# ML estimates for materials that may not exist

Q: What does ML-r2SCAN+rVV10 give for Mn2Sn4Te7W3S5 (#40)?
A: The electron effective mass is 0.7 mₑ.

Q: What does ML-r2SCAN+rVV10 give for Ba2Ag3LiSn2S8 (#1)?
A: The electron effective mass is 0.4 mₑ.